compound, symmetry, theory, elastic constant (C13) [GPa]
ZrSc6Pd2Rh4Au, Pm, ML-DFT-r2SCAN, 109
tetragonal SrMnGeAs2, I-4m2, ML-DFT-r2SCAN, 34
rhombohedral La5Cr9, R-3m, ML-DFT-r2SCAN, 27
orthorhombic PmY3O9, Pnma, ML-DFT-r2SCAN, 96